Properties predicted by machine learning for materials that may not exist

Calculations on MgZr5 [P-62m] with ML-DFT-r2SCAN yield an elastic constant (C11) of 143 GPa.